Estimated by a model fitted to DFT

| compound | space group | system | method | remark | (2−/4−) level relative to the valence band maximum [eV] |
|---|---|---|---|---|---|
| monoclinic hafnium(IV) oxide | P2_1/c | La–As defect pair (La_Hf–As_Hf) | ML-estimated HSE06 | shallow levels aren't counted | 5.03 |